Machine-learning estimates, not calculations

| crystal | space group | case | method | remark | result |
|---|---|---|---|---|---|
| Si | - | interstitial vanadium next to substitutional As | ML-predicted HSE06 | shallow levels aren't counted | transition level below conduction band (+1/0) 0.32 eV |
| monoclinic ordered Hf0.5Zr0.5O2 | Pc | Y substituting for Zr next to Li substituting for Hf, an ordered alloy | surrogate HSE06 | shallow levels aren't counted | transition level below conduction band (-2/-4) 3.66 eV |
| GaAs | - | Ga vacancy defect next to Cl substituting for As | ML-predicted HSE06 | shallow levels aren't counted | transition level below conduction band (0/-1) 1.09 eV |
| hexagonal GeO2 | - | Hf substituting for Ge next to C substituting for O | ML-estimated HSE06 | shallow levels aren't counted | transition level below conduction band (+2/+1) 3.14 eV |
| tungstenite (WS2) | P6_3/mmc | O substituting for S next to Na substituting for W | ML-HSE06 | shallow levels aren't counted | transition level below conduction band (0/-1) 1.45 eV |
| ceria (CeO2) | Fm-3m | interstitial Na next to an O vacancy defect | estimated HSE06 | shallow levels aren't counted | transition level below conduction band (+3/+1) 0.91 eV |
| bromellite (BeO) | - | interstitial Cu next to a Be vacancy defect | ML-estimated HSE06 | shallow levels aren't counted | transition level below conduction band (+2/+1) 9.22 eV |
| ferroelectric orthorhombic HfO2 | - | interstitial H next to W substituting for Hf | estimated HSE06 | shallow levels aren't counted | transition level below conduction band (-4/-5) 0.58 eV |
| rhombohedral LaAlO3 | R-3c | P substituting for La next to F substituting for O | ML-HSE06 | shallow levels aren't counted | transition level below conduction band (-1/-2) 0.54 eV |
| bixbyite In2O3 | - | interstitial Ni next to Ti substituting for In | estimated HSE06 | shallow levels aren't counted | transition level below conduction band (+3/+2) 0.83 eV |
| zinc-blende ZnS | F-43m | interstitial Na next to Cl substituting for S | ML-predicted HSE06 | shallow levels aren't counted | transition level below conduction band (+2/0) 0.18 eV |
| 4H-SiC | - | Pd substituting for C next to P substituting for C | surrogate HSE06 | shallow levels aren't counted | transition level below conduction band (0/-1) 0.72 eV |
| beta-Si3N4 | - | Ta substituting for Si next to S substituting for N | ML-estimated HSE06 | shallow levels aren't counted | transition level below conduction band (0/-1) 1.14 eV |
| anatase TiO2 | I4_1/amd | Y substituting for Ti next to Li substituting for Ti | surrogate HSE06 | shallow levels aren't counted | transition level below conduction band (0/-1) 2.37 eV |
| tetragonal HfSiO4 | I4_1/amd | Cu substituting for Si next to C substituting for Si | estimated HSE06 | shallow levels aren't counted | transition level below conduction band (-2/-3) 3.37 eV |
| A-type La2O3 | - | O vacancy defect next to Cu substituting for La | ML-estimated HSE06 | shallow levels aren't counted | transition level below conduction band (-2/-3) 0.27 eV |